Wherever a method is named below, the value is a machine-learned estimate of what it would give, not a calculation or measurement. Some random noise has been added.

Entry for the Ga_Ge substitutional defect at the Ge(111) face beneath a layer of Nb (remark: an idealized interface): ML-r2SCAN dopant segregation energy (positive if the dopant prefers the semiconductor interior to every interface site) = -0.3 eV.
For the Cr(110)/CrB-type NbB(111) interface after the addition of Mn at an areal density of 4.9 nm^-2 (remark: not checked against measurements), the ML-r2SCAN relaxed adhesion energy (work per area to split the interface, minimized over which surface keeps the impurity) is 4.93 J/m².
We report the ML-r2SCAN relaxed work of separation for the In(101)/TaN-ended Ta2N(-12-11) (ε-Fe2N structure) stack with S at an areal density of 7.8 nm^-2 between the layers (remark: not checked against measurements) as 0.4 J/m².
When a pair of adjacent defects in SiGe, ordered as zinc blende (the real alloy is random) comprising a single Zr interstitial and the Zr-on-Ge substitution is treated with ML-HSE06, the complex binding energy (sum of the two neutral formation energies minus that of the neutral pair) is 1.4 eV.
The table lists the ML-r2SCAN+rVV10 work of separation (relaxed separated slabs minus the joined interface, per unit area, with the impurity on its preferred side) for the W(110)/Si-ended FeSi-type CoSi(111) boundary decorated with C impurities at 1.2e15 cm⁻² (remark: this method has passed no lab check, and failed one on pairs that react) as 3.3 J/m².
Question: For a layer of NiAl(110) on a substrate of LaScO3(100) (orthorhombic perovskite structure) with Zr at a dose of 4.4e14 cm^-2 sandwiched between them (remark: this method failed a lab check: a work of adhesion's change between two substrates), what is the relaxed separation work in ML-r2SCAN+rVV10? Answer: 1.3 J/m2.
